A fitted model's guesses for possibly hypothetical materials (not calculations)

## MnAl₂CrIn₆Cu₄(0 0 1) surface [P4/nmm]
ML-RPBE results
E_surf: 0.55 J/m²